Zr$_{3}$NiRh$_{2}$ intermetallic (Cmmm) was studied in ML-r²SCAN, where its B$_{0}$ equals 163 GPa.
RbCu(SO4)2 (P-1) was studied in ML-r²SCAN, where its B$_{0}$ equals 28 GPa.
Within ML-PBEsol, Nb$_{3}$GaN (niobium gallium nitride) (Cmcm) is found to have a B$_{0}$ of 222 GPa.
Within ML-r²SCAN, Ba3As2 (Ia-3) is found to have a B$_{0}$ of 25 GPa.
Within ML-r²SCAN, Ca5PAl4Si5 (P-6m2) is found to have a B$_{0}$ of 62 GPa.
Within ML-r²SCAN, TaV$_{5}$Pt$_{2}$ intermetallic (Ima2) is found to have a B$_{0}$ of 217 GPa.
Au$_{2}$Ga$_{2}$C (gold gallium carbide) (P6$_{3}$/mmc) was studied in ML-r²SCAN+rVV10, where its B$_{0}$ equals 127 GPa.
VPd$_{5}$ intermetallic (P4/mmm) was studied in ML-r²SCAN, where its B$_{0}$ equals 181 GPa.
AgB$_{3}$Br$_{4}$ (Pmn2$_{1}$) was studied in ML-r²SCAN, where its B$_{0}$ equals 14 GPa.
ZnIn$_{8}$Sn$_{2}$ intermetallic (Immm) was studied in ML-r²SCAN, where its B$_{0}$ equals 42 GPa.
Within ML-r²SCAN, VRhSb (vanadium rhodium antimonide) (Pnma) is found to have a B$_{0}$ of 140 GPa.
Nb2MoO8 (Cmcm) was studied in ML-r²SCAN+rVV10, where its B$_{0}$ equals 161 GPa.
Within ML-r²SCAN, BaGa4Sb2O12 (P-1) is found to have a B$_{0}$ of 120 GPa.
Within ML-r²SCAN, V$_{6}$RuTl intermetallic (Pm-3) is found to have a B$_{0}$ of 191 GPa.
Ir$_{3}$Pd$_{8}$ intermetallic (C2/m) was studied in ML-r²SCAN, where its B$_{0}$ equals 226 GPa.
Ti$_{3}$MnBa$_{4}$Ni$_{4}$AlSi$_{3}$ (R3m) was studied in ML-r²SCAN, where its B$_{0}$ equals 55 GPa.